Machine-learning estimates, not calculations

* Ba2PbO4 (110) deposited on NaO (10-10): ML-predicted r2SCAN+rVV10 work of separation 1.22 J/m²
* P63/mmc Ti(10-11) on I41/amd Sn(100): ML-predicted r2SCAN+rVV10 work of separation 3.01 J/m²
* HfB2 (10-11) deposited on PdS (001): ML-predicted r2SCAN+rVV10 (remark: this method failed a lab check: work of separation) work of separation 2.77 J/m²
* PtIn2 (110) deposited on Ta5Si3 (110): ML-predicted r2SCAN+rVV10 work of separation 3.15 J/m²
* KMgF3 (100) deposited on AgIn5Se8 (001): ML-predicted r2SCAN+rVV10 work of separation 0.4 J/m²
* ScGe2 (021) deposited on VRh3 (110): ML-predicted r2SCAN+rVV10 work of separation 4.44 J/m²
* ZrB12 (100) deposited on IrGe (001): ML-predicted r2SCAN+rVV10 work of separation 2.76 J/m²
* YTaO4 (010) deposited on rhombohedral InSe (0001): ML-predicted r2SCAN+rVV10 work of separation 0.31 J/m²
* Ca-ended CaSnO3 (010)–RuAl (110) interface: ML-predicted r2SCAN+rVV10 (remark: this method failed a lab check: a work of adhesion's change between two substrates) work of separation 1.15 J/m²
* F-43m NiMnSb(110) on R3m CsGeI3(11-20): ML-predicted r2SCAN+rVV10 (remark: this method failed a lab check: work of separation) work of separation 1 J/m²
* Ni (111) deposited on Y2C (0001): ML-predicted r2SCAN+rVV10 work of separation 3.7 J/m²
* Cu3Al (001) deposited on CdBr2 (0001) [4H polytype]: ML-predicted r2SCAN+rVV10 (remark: this method failed a lab check: work of separation) work of separation 0.3 J/m²
* Ag2BaS2 (0001) deposited on MoO3 (100): ML-predicted r2SCAN+rVV10 work of separation 0.39 J/m²
* YB2 (11-20) deposited on CuScO2 (10-10): ML-predicted r2SCAN+rVV10 (remark: this method failed a lab check: work of separation) work of separation 1.32 J/m²
* Pt (100) deposited on cubic LaAlO3 (100): ML-predicted r2SCAN+rVV10 (remark: this method failed a lab check: work of separation) work of separation 1.87 J/m²
* Fddd TiGe2(010) on P21/m ZrS3(001): ML-predicted r2SCAN+rVV10 (remark: this method failed a lab check: work of separation) work of separation 0.42 J/m²